Surrogate-model predictions

Crystal; Theory; Remark; Work of separation [J/m²]
TaS₂(0001)/AlGaAs₂(001) [zincblende (100)]; estimated r2SCAN+rVV10; this method failed a lab check: work of separation; 0.48